Estimates for ideal, clean interfaces

Fm-3m NiSi2(110) on P42/mnm RuO2(110) | ML-r2SCAN+rVV10 | work of separation: 2.43 J/m²
D03 Fe3Si(110)/orthorhombic FeB(210) | ML-r2SCAN+rVV10 | work of separation: 4.24 J/m²